Estimated by a model fitted to DFT

1. orthorhombic LaInO3(100)/hexagonal LaSeF(10-12) stack: ML-estimated r2SCAN+rVV10 work of separation 1.72 J/m²
2. tetragonal Ta5Ge3(110)/B2 HoHg(111) stack: ML-estimated r2SCAN+rVV10 work of separation 3.08 J/m²
3. Pm-3m YPd3(111) on Pm-3m BaSnO3(100): ML-estimated r2SCAN+rVV10 (remark: this method failed a lab check: work of separation) work of separation 2.14 J/m²
4. hexagonal Mn5Ge3(10-10)/tetragonal Sr4As2O(001) stack: ML-estimated r2SCAN+rVV10 (remark: this method failed a lab check: work of separation) work of separation 0.88 J/m²